## C30H39N3O7 (010) surface in #1
ML-r²SCAN+rVV10 results
ionization potential: 5.08 eV

## Ra2Ca9CeTa2Ga3N15 (001) surface in #63
ML-DFT (r2SCAN) results
ionization potential: 2.65 eV

## Mg2CZrN4 (01-18) surface in #166
ML-DFT (PBEsol) results
ionization potential: 4.48 eV

## Pb2P2Se6 (011) surface in #14
ML-r²SCAN+rVV10 results
ionization potential: 5.74 eV